Estimates, from a fitted model

Columns: ML-estimated band gap [eV]; ML-estimated thermal conductivity [W m⁻¹ K⁻¹]
GdGaPbO4: 3.39 1.80
CsAlS2: 4.70 1.49
KBaMg0.04Fe0.96O3: 2.68 1.96
Na9As3P8S26: 2.50 1.00
SSeSn2: 0.96 1.18
Dy1.5Tb0.5S3: 2.24 1.48
Cs3HgCl5: 4.17 0.437
Cu0.881Ga5.544Se7.555Br0.02: 1.91 2.61
LiV0.96P0.04CuO4: 2.24 2.59
Ba3GaN3: 1.12 1.52
Cd0.03In0.96Te0.04As0.97: 0.55 8.3
Mo0.81W0.19S2: 1.97 71
CrFe3Br2O5: 1.57 4.61
LiCu2.97Ag0.03TiSe4: 1.85 1.84
Ba0.28Sr0.72TiO3: 3.35 4.38
BaY2As0.08P1.92O7 (R32): 4.81 2.18